Machine-learning estimates, not calculations

| compound | symmetry | case | functional | remark | result |
|---|---|---|---|---|---|
| diamond (C) | - | P_C-Li_i pair | estimated HSE06 | shallow levels aren't counted | ε(+2/0) above the valence band maximum 2.85 eV |
| monoclinic HfO2 | P21/c | one Ba atom in place of a host Hf atom immediately neighbouring the C interstitial | ML-predicted HSE06 | shallow levels aren't counted | transition level above valence band (+2/0) 3.33 eV |
| ZnTe | F-43m | Sn on Zn's site next to Zn on Te's site | ML-estimated HSE06 | shallow levels aren't counted | energy of the +2/+1 transition above the valence band top 0.92 eV |
| Hf0.5Zr0.5O2 in hafnia's polar orthorhombic form, with Hf and Zr in alternate (001) planes | - | Ag on the Zr sublattice as a nearest neighbour of Te substituting for O | ML-predicted HSE06 | shallow levels aren't counted | ε(+3/+1) − E_V 1.45 eV |